Values estimated by a neural network for real and hypothetical materials:

ML-r2SCAN+rVV10 run on CuBS2 (I-42d), (110) surface finished: γ_surf = 0.58 J/m²
ML-DFT (r2SCAN) run on CuBe2GaTe4 (I-4), temperature: 300 finished: Tr(κL)/3 of the isotopically pure material at 300 K (BTE, r2SCAN functional) = 20.3 W/mK
ML-r2SCAN+rVV10 run on amorphous WO3–TiO2–MgO (66 mol% WO3, 23 mol% TiO2, 11 mol% MgO) (remark: a learned potential made the glass) finished: material density = 5.15 g/cm³
ML-DFT (r2SCAN) run on ScTiPt2 (P4/mmm), (104)-oriented surface finished: WF = 3.86 eV
ML-hybrid DFT (HSE06) run on C4H7Mg4N7 (P-1) finished: estimated bandgap = 4.58 eV
ML-DFT (r2SCAN) run on Y (P63/mmc), dilute Ge impurity finished: enthalpy of solution from the pure element = -1.36 eV
ML-DFT (r2SCAN) run on MgTiGe3O9 (P2) finished: effective hole mass = 3.3 mₑ
ML-r2SCAN with HSE06 band edges run on Hg4BeS5 (I-4m2), Be on the Hg site, growth conditions giving the lowest defect formation energy (remark: further charges may be stable) finished: ΔHf (EF = E_VBM + Eg/2) = 0.07 eV